Within ML-HSE06, SrLu2O4 (Pnma) is found to have an electronic contribution to the dielectric constant of 3.7.

Within ML-r²SCAN+rVV10 with HSE06 band edges, tetragonal Ba2ZrS4(110)/orthorhombic PbCl2(001) is found to have a valence band offset (film relative to the substrate) of 1.6 eV.